Estimated by a model fitted to DFT

cubic K2SiF6(110) on a cubic NaCl(110) substrate was studied in estimated r²SCAN+rVV10, where its work of separation per unit area equals 0.43 J m-2. Ni(111) on TiSi2(111) (C49 structure) was studied in estimated r²SCAN+rVV10 (remark: this method has passed no lab check, and failed one on pairs that react), where its interface separation energy equals 4.05 J m-2. Within estimated r²SCAN+rVV10, Tl(0001) bonded to ZrN(001) (remark: this method has passed no lab check, and failed one on pairs that react) is found to have an interface separation energy of 1.17 J m-2. cubic SrHg(110) on a cubic Ti3AlN(110) substrate was studied in estimated r²SCAN+rVV10, where its work of separation per unit area equals 2.24 J m-2. Within estimated r²SCAN+rVV10, Pmmn RuB2(110) on P63/mmc Hf(0001) is found to have a work of separation per unit area of 5.47 J m-2. Within estimated r²SCAN+rVV10, cubic TaN(100) on a hexagonal MnSb(10-11) substrate is found to have a work of separation per unit area of 1.89 J m-2. Within estimated r²SCAN+rVV10, Pnma Cr3C2(001) on P6/mmm NbAu2(11-20) is found to have a work of separation per unit area of 4.56 J m-2. Ag(001) bonded to W5Si3(101) was studied in estimated r²SCAN+rVV10 (remark: this method has passed no lab check, and failed one on pairs that react), where its interface separation energy equals 2.5 J m-2. cubic Cu(110) on an orthorhombic MoP2(111) substrate was studied in estimated r²SCAN+rVV10, where its work of separation per unit area equals 2.67 J m-2. Within estimated r²SCAN+rVV10, tetragonal CuMnAs(100) on a tetragonal Sn(100) substrate is found to have a work of separation per unit area of 1.48 J m-2. Y(0001) bonded to Sc-terminated ScB2(11−21) was studied in estimated r²SCAN+rVV10 (remark: this method has passed no lab check, and failed one on pairs that react), where its interface separation energy equals 2.13 J m-2. Within estimated r²SCAN+rVV10, monoclinic Pt3Si(11-1) on a cubic ThRh3(100) substrate is found to have a work of separation per unit area of 3.96 J m-2. Within estimated r²SCAN+rVV10, hexagonal Zn(0001) on a tetragonal LaCuOSe(101) substrate (remark: this method failed a lab check: work of separation) is found to have a work of separation per unit area of 0.78 J m-2. I4/mmm In(110) on R-3m KLaO2(10-14) was studied in estimated r²SCAN+rVV10 (remark: this method failed a lab check: work of separation), where its work of separation per unit area equals 0.6 J m-2. Within estimated r²SCAN+rVV10, Pm-3m Ti3AlN(111) on P-3m1 PdTe2(0001) is found to have a work of separation per unit area of 2.35 J m-2. cubic YH2(111) on a cubic Nb(100) substrate was studied in estimated r²SCAN+rVV10, where its work of separation per unit area equals 2.37 J m-2.